However they are worded, all statements below give machine-learned estimates of the named method's results, not calculations or measurements. Some random noise has been added.

With exchange and correlation described by ML-estimated r2SCAN, the segregation energy (best interface site versus semiconductor bulk, negative values favour pile-up) for Ge substituting for Si in the interfacial region of Ni3Ge/Si(001) (remark: an idealized interface) is 0.11 eV.
Modelling an extra C atom between lattice sites at the TiCu/Si(001) interface (remark: an idealized interface) with ML-estimated r2SCAN, one finds that the interfacial dopant segregation energy is -4.7 eV.
Applied to the Pt(001)-on-RuO2(101) (rutile structure) interface carrying 1.0e15 atoms/cm² of P (remark: not checked against measurements), ML-estimated r2SCAN gives the impurity-modified work of separation as 1.8 J/m².
Within the ML-estimated r2SCAN approximation, the energy of segregation (dopant at the optimal interface site minus dopant in the semiconductor) for the Ag interstitial at the interface of amorphous Sc0.9Hf0.1O1.55 on Si(001) (remark: an idealized interface; a learned potential made the glass) takes the value -1.05 eV.
The neutral complex binding energy that ML-estimated HSE06 assigns to the 1NN complex of an interstitial Cr atom with the Ag_Si substitutional defect in Si is about 1.9 eV.
Applied to In0.5Ga0.5As, with In and Ga in alternate (001) planes (the real alloy is mostly random) containing Cu substituting for In and vanadium on the Ga sublattice as nearest neighbours, ML-estimated HSE06 gives the association energy (energy released on pairing, with all species neutral) as 0.80 eV.
Turning to Se at a site normally held by O in the first coordination shell of Te occupying one O site in BeO (P63mc), the ML-estimated HSE06 neutral-pair binding energy amounts to 0.5 eV.
For the interfacial work of separation (both surfaces relaxed, impurity retained by the one that binds it more strongly) of the Li(110)/wurtzite-type AlN(11-20) interface with Cl at 9.4 atoms per nm² (remark: this method failed its lab check), ML-estimated r2SCAN+rVV10 yields 1.6 J/m².
The value we adopt for the ML-estimated HSE06 defect-defect binding energy of one Ni atom in place of a host In atom adjacent to interstitial Zr in bixbyite In2O3 (remark: all defects neutral) is about 3.7 eV.
